# Predictions of a model fitted to DFT for real and hypothetical materials

With ML-r2SCAN with HSE06 band edges, we obtain for the point defect V_S in orthorhombic SmRhS3 (No. 62) (remark: further charges may be stable; 4f levels left out) a (+/0) level relative to the valence band maximum of 0.72 eV. Calculations on the point defect Al_Si in monoclinic zinc metasilicate (ZnSiO3) (No. 15) with ML-hybrid DFT (HSE06) (remark: further charges may be stable) yield a (+/0) level relative to the valence band maximum of 0.28 eV. Calculations on the point defect Sn_In in orthorhombic Sr2In2O5 (No. 46) with ML-r2SCAN with HSE06 band edges (remark: further charges may be stable) yield a (+/0) level relative to the valence band maximum of 2.30 eV. With ML-hybrid DFT (HSE06), we obtain for the point defect v_Nb in monoclinic Nb3VO10 (No. 15) (remark: further charges may be stable) a (+/0) level relative to the valence band maximum of 1.18 eV. Calculations on the point defect H_i in cubic germanium (Ge) (No. 227) with ML-r2SCAN with HSE06 band edges (remark: further charges may be stable) yield a (+/0) level relative to the valence band maximum of 0.56 eV. With ML-r2SCAN with HSE06 band edges, we obtain for the point defect Re_Li in half-Heusler LiAlGe (remark: further charges may be stable) a (+/0) level relative to the valence band maximum of 0.28 eV. With ML-hybrid DFT (HSE06), we obtain for the point defect Sn_Ga in tetragonal ordered GaSb0.5As0.5 (No. 115) (remark: further charges may be stable) a (+/0) level relative to the valence band maximum of 0.61 eV. Calculations on the point defect Bi_Pb in cubic lead sulfide (PbS) (No. 225) with ML-r2SCAN+rVV10 with HSE06 band edges (remark: further charges may be stable) yield a (+/0) level relative to the valence band maximum of 0.78 eV. Calculations on the point defect Co_i in thiospinel Co2FeS4 with ML-hybrid DFT (HSE06) (remark: further charges may be stable) yield a (+/0) level relative to the valence band maximum of 1.16 eV. Calculations on the point defect H_i in orthorhombic Cu3P4S3Br3 (No. 62) with ML-r2SCAN with HSE06 band edges (remark: further charges may be stable) yield a (+/0) level relative to the valence band maximum of 0.73 eV. With ML-DD-RSH-CAM, we obtain for the point defect Al_i in inverse spinel magnesium aluminate (No. 91) (remark: further charges may be stable) a (+/0) level relative to the valence band maximum of 8.52 eV. Calculations on the point defect Sr_i in monoclinic Sr2TiSiO6 (No. 14) with ML-r2SCAN with HSE06 band edges (remark: further charges may be stable) yield a (+/0) level relative to the valence band maximum of 3.91 eV. With ML-r2SCAN+rVV10 with HSE06 band edges, we obtain for Br on Se's site in K2GeSe3 (P-1) (remark: further charges may be stable) a (+/0) level relative to the valence band maximum of 1.49 eV. With ML-hybrid DFT (HSE06), we obtain for the point defect O_F in trigonal potassium hexafluorogermanate (remark: further charges may be stable) a (+/0) level relative to the valence band maximum of 1.83 eV. Calculations on the point defect Te_Cd in tetragonal Cd3BeTe4 (No. 121) with ML-DD-RSH-CAM (remark: further charges may be stable) yield a (+/0) level relative to the valence band maximum of 0.53 eV. With ML-hybrid DFT (HSE06), we obtain for the point defect Se_Sb in cubic potassium antimonide (K3Sb) (No. 225) (remark: further charges may be stable) a (+/0) level relative to the valence band maximum of 1.50 eV. With ML-DD-RSH-CAM, we obtain for the point defect V_O in triclinic C9H6N2O2S (No. 2) (remark: further charges may be stable) a (+/0) level relative to the valence band maximum of 0.54 eV. Calculations on the point defect S_N in tetragonal ZnAl2GeN4 (No. 121) with ML-r2SCAN with HSE06 band edges (remark: further charges may be stable) yield a (+/0) level relative to the valence band maximum of 4.07 eV. Calculations on the point defect F_i in cubic KFe3F10 (No. 225) with ML-hybrid DFT (HSE06) (remark: further charges may be stable) yield a (+/0) level relative to the valence band maximum of 1.01 eV. Calculations on the point defect V_Al in monoclinic calcium dialuminate (CaAl4O7) (No. 15) with ML-r2SCAN with HSE06 band edges (remark: further charges may be stable) yield a (+/0) level relative to the valence band maximum of 0.92 eV. With ML-r2SCAN with HSE06 band edges, we obtain for O vacancy in BaHfWO6 (Cmmm) (remark: further charges may be stable) a (+/0) level relative to the valence band maximum of 3.77 eV. With ML-hybrid DFT (HSE06), we obtain for the point defect O_i in monoclinic SrZn7O8 (No. 8) (remark: further charges may be stable) a (+/0) level relative to the valence band maximum of 0.64 eV. With ML-DD-RSH-CAM, we obtain for In on Hg's site in Ag2HgSnTe3S (Cm) (remark: further charges may be stable) a (+/0) level relative to the valence band maximum of 0.58 eV. With ML-hybrid DFT (HSE06), we obtain for the point defect Al_Zn in zinc silicate phase II (remark: further charges may be stable) a (+/0) level relative to the valence band maximum of 4.78 eV.